Neural-network predictions for real and hypothetical materials (not first-principles results).

We ran ML-r2SCAN on amorphous W–La–Ge alloy (65 at.% W, 19 at.% La and 16 at.% Ge) (remark: a learned potential made the glass; the modulus is about 15% above a fully relaxed glass's) and found that its elastic modulus is 105 GPa.
When a-Si-Ca-O-N (cation ratio Si:Ca = 87:13, N/(N+O) = 0.25) is calculated with ML-r2SCAN+rVV10 (remark: a learned potential made the glass), the elastic modulus is 99 GPa.
We ran ML-r2SCAN+rVV10 on amorphous In77N16Nb7 oxide (remark: a learned potential made the glass) and found that its elastic modulus is 101 GPa.
We ran ML-r2SCAN+rVV10 on a-SiSrHfOx (Si:Sr:Hf = 63:23:14) (remark: a learned potential made the glass) and found that its elastic modulus is 70 GPa.
We ran ML-r2SCAN+rVV10 on amorphous Si40Ca32B19Al9 oxynitride with 20% N (remark: a learned potential made the glass) and found that its elastic modulus is 80 GPa.
We ran ML-r2SCAN on amorphous Co–Pd–Au–P alloy (60 at.% Co, 16 at.% Pd, 9 at.% Au and 15 at.% P) (remark: a learned potential made the glass; the modulus is about 15% above a fully relaxed glass's) and found that its elastic modulus is 119 GPa.
We ran ML-r2SCAN+rVV10 on a-Ge–As–P–Se (15 at.% Ge, 21 at.% As, 8 at.% P and 56 at.% Se) (remark: a learned potential made the glass) and found that its elastic modulus is 17 GPa.
We ran ML-r2SCAN+rVV10 on amorphous Sb38Ga38As24 oxide (remark: a learned potential made the glass) and found that its elastic modulus is 78 GPa.
We ran ML-r2SCAN+rVV10 on a-HfAlOx (Hf:Al = 69:31) (remark: a learned potential made the glass) and found that its elastic modulus is 155 GPa.
When amorphous Zr59Al41 oxynitride with 18% N is calculated with ML-r2SCAN+rVV10 (remark: a learned potential made the glass), the elastic modulus is 150 GPa.
We ran ML-r2SCAN+rVV10 on a-NbSiAlOx (Nb:Si:Al = 68:18:14) (remark: a learned potential made the glass) and found that its elastic modulus is 66 GPa.
We ran ML-r2SCAN+rVV10 on a-Ag–Ga–Se (31 at.% Ag, 10 at.% Ga and 59 at.% Se) (remark: a learned potential made the glass) and found that its elastic modulus is 33 GPa.